compound; theory; result
In0.25Al0.125Ga0.625As/GaAs1−xPx (x = 0.3125) interface (substrate: Al0.75Ga0.25As(001)); ML-HSE06 + SOC; estimated bandgap of In0.25Al0.125Ga0.625As 1.16 eV
In0.3125Al0.3125Ga0.375As0.3125Sb0.6875/AlxGa1−xSb (x = 0.6875) interface (substrate: InAs(001)); ML-HSE06 + SOC; estimated bandgap of In0.3125Al0.3125Ga0.375As0.3125Sb0.6875 0.76 eV
In0.25Al0.125Ga0.625As/In0.3125Al0.4375Ga0.25As on GaAs(001); ML-HSE06 + SOC; estimated bandgap of In0.25Al0.125Ga0.625As 1.16 eV
In0.125Al0.6875Ga0.1875As/In0.3125Al0.6875P0.875Sb0.125 on In0.2Ga0.8As(001); ML-HSE06 + SOC; estimated bandgap of In0.125Al0.6875Ga0.1875As 1.92 eV
ZnxCd1−xSe (x = 0.1875)/In0.375Ga0.625As0.3125P0.6875 interface (substrate: InAs(001)); ML-HSE06 + SOC; estimated bandgap of Zn0.1875Cd0.8125Se 1.41 eV
ZnxMg1−xS (x = 0.125)/Ge interface (substrate: GaAs(110)); ML-HSE06 + SOC; estimated bandgap of Zn0.125Mg0.875S 4.31 eV
CdS0.6875Se0.3125/Hg0.25Mg0.75Se on Hg0.25Mg0.75Se(001); ML-HSE06 + SOC; estimated bandgap of CdS0.6875Se0.3125 1.81 eV
InP/Al0.4375Ga0.5625As0.5Sb0.5 interface (substrate: In0.1875Al0.8125As(110)); ML-HSE06 + SOC; estimated bandgap of InP 1.43 eV